Formula	Theory	Remark	Mass per unit volume [g cm⁻³]
Ti12Ge33Sb4Te51 glass	ML-r2SCAN+rVV10	a learned potential made the glass	5.39
(Ta2O5)0.258(HfO2)0.403(SiO2)0.34 glass	ML-r2SCAN+rVV10	a learned potential made the glass	6.56
amorphous Zn23Ge20Se57	ML-r2SCAN+rVV10	a learned potential made the glass	4.60
amorphous Si65B24P11 oxynitride with 20% N	ML-r2SCAN+rVV10	a learned potential made the glass	2.28
glassy Fe81Hf10Co9	ML-r²SCAN	a learned potential made the glass	8.85
(SiO2)0.531(Al2O3)0.235(ZrO2)0.235 glass	ML-r2SCAN+rVV10	a learned potential made the glass	3.15
(HfO2)0.706(La2O3)0.176(TiO2)0.118 glass	ML-r2SCAN+rVV10	a learned potential made the glass	7.88
glassy Co66Ta6B28	ML-r²SCAN	a learned potential made the glass	9.13
amorphous Ta61Nb21Mo13La5 oxide	ML-r2SCAN+rVV10	a learned potential made the glass	6.35
Te78Se22 glass	ML-r2SCAN+rVV10	a learned potential made the glass	5.53
amorphous Hf38Co37B25 oxynitride with 45% N	ML-r2SCAN+rVV10	a learned potential made the glass	7.10
(SiO2)0.773(Li2O)0.16(Na2O)0.067 glass	ML-r2SCAN+rVV10	a learned potential made the glass	2.32